Formula; Symmetry; System; Method; Remark; Result
amorphous 35.2B2O3·59.2SiO2·5.6K2O; -; -; ML-r2SCAN; a learned potential made the glass; ε(0) 4.15
P-3m1 La2O3(01-11)/Fm-3m Fe3Si(100); -; -; ML-r2SCAN+rVV10; this method failed a lab check; work of separation per unit area 1.78 J/m^2
tetragonal RbKAgSeCl; P4/nmm; (111) surface; ML-r2SCAN+rVV10; -; E_vac − E_VBM 3.51 eV
triclinic C10H14MnO9; P-1; (001) surface, from the bulk band edges; ML-r2SCAN; -; E_vac − E_VBM 4.76 eV
tetragonal GdMn3Si; P4/nmm; -; ML-r2SCAN; -; predicted E_gap 0.00 eV
rhombohedral AgVF6; R-3; -; ML-r2SCAN; -; predicted E_gap 1.19 eV
amorphous 30.8Al2O3·23.1Y2O3·46.2SiO2; -; -; ML-HSE06; a learned potential made the glass; predicted electronic band gap taking tail states into account 5.57 eV
tetragonal VNi3Ga2; P4/mmm; -; ML-r2SCAN; -; predicted E_gap 0.00 eV
FeAl on top of SiGe(001); -; -; ML-r2SCAN with HSE06 band edges; this method failed a lab check; E_c − E_F at the interface 0.58 eV
CuAu(101)–LaAlO3(10−14) interface; -; -; ML-r2SCAN+rVV10; this method failed a lab check; interface separation energy 1.01 J/m^2
tetragonal Zn3BeS4; I-42m; -; ML-r2SCAN; -; CBM effective mass 0.246 mₑ
monoclinic Ba2Ge(GaF4)2F6; C2/m; (001) surface; ML-r2SCAN; -; E_surf 0.43 J/m^2